A fitted model's guesses:

ML-r2SCAN run on Ba4Ru3Se10 (space group #64), neutral Se vacancy, in the selenium-rich limit finished: defect formation energy = 1.7 eV
ML-r2SCAN run on GaO3Ti (space group #147) finished: mh* = 1.3 m_0
ML-RPBE run on Hf6Sn23 (space group Fm-3m), (111) surface finished: ΔE_OH* (RPBE) = -0.9 eV
ML-r2SCAN run on Co4InNb (space group #216) finished: shear elastic modulus = 60 GPa
ML-r²SCAN+rVV10 run on GeO4 (space group #31) finished: estimated Eg = 3.0 eV
ML-r2SCAN run on NdO7RhTe2 (space group #62) finished: me* = 1.5 m_0
ML-r2SCAN run on YGe contact to InP(001) finished: γ_int = -0.5 J/m^2
ML-r²SCAN+rVV10 run on amorphous silicon-antimony-tellurium (40 at.% Si, 25 at.% Sb and 35 at.% Te) (remark: a learned potential made the glass) finished: mass density = 4.7 g/cm³
an ML model of a learned potential run on a-Si24.4Mg10.2La4.7O49.7N10.9 finished: mass density = 3.2 g/cm³
ML-PBEsol run on NiZr7Te14 (space group P-3) finished: heat of formation = -0.8 eV per atom
ML-HSE06 run on amorphous As29Sb12Ge5S54 (remark: a learned potential made the glass) finished: estimated bandgap energy with band tails omitted = 2.5 eV
ML-r²SCAN+rVV10 with HSE06 band edges run on full-Heusler Co2FeAl(110)/hexagonal WS2(0001), lattice match 2 (remark: this method failed a lab check) finished: Ec − EF at the interface = 0.7 eV